Values estimated by a neural network for possibly hypothetical materials

## PbSnGe<sub>2</sub>Se<sub>4</sub> (Pm)
ML-r2SCAN meta-GGA results
K<sub>0</sub>: 23.5 GPa

## NiGa<sub>2</sub>Te<sub>4</sub> (P-3m1)
ML-r²SCAN+rVV10 results
K<sub>0</sub>: 32.7 GPa

## KGe (P-43n)
ML-r²SCAN+rVV10 results
K<sub>0</sub>: 18.6 GPa

## Y<sub>3</sub>ThSe<sub>3</sub>F<sub>2</sub> (R3m)
ML-r2SCAN meta-GGA results
K<sub>0</sub>: 81 GPa

## Mg<sub>5</sub>SrGa<sub>6</sub> (Cmmm)
ML-r2SCAN meta-GGA results
K<sub>0</sub>: 48.8 GPa

## Co3AlB4 (R-3m)
ML-r2SCAN meta-GGA results
K<sub>0</sub>: 249 GPa

## CaMgPt4 (F-43m)
ML-r2SCAN meta-GGA results
K<sub>0</sub>: 157 GPa

## Ag2MnV2Se6 (C2/m)
ML-r2SCAN meta-GGA results
K<sub>0</sub>: 44.1 GPa

## CaSnN2 (I4_1/amd)
ML-r²SCAN+rVV10 results
K<sub>0</sub>: 154 GPa

## La2AlSe5 (Cm)
ML-r²SCAN+rVV10 results
K<sub>0</sub>: 53 GPa

## VMoIrSi (F-43m)
ML-r2SCAN meta-GGA results
K<sub>0</sub>: 276 GPa

## HfTi<sub>8</sub>SiN<sub>5</sub> (C2/m)
ML-r2SCAN meta-GGA results
K<sub>0</sub>: 205 GPa

## VYLaIn (F-43m)
ML-r2SCAN meta-GGA results
K<sub>0</sub>: 56 GPa

## Zr<sub>2</sub>NiHg<sub>22</sub>Mo<sub>2</sub>As<sub>50</sub> (P2)
ML-r²SCAN+rVV10 results
K<sub>0</sub>: 37.4 GPa

## Ca9La6In26Sn39 (Pmmm)
ML-r2SCAN meta-GGA results
K<sub>0</sub>: 47.4 GPa

## BeH<sub>2</sub> (P4<sub>2</sub>/mnm)
ML-r2SCAN meta-GGA results
K<sub>0</sub>: 72 GPa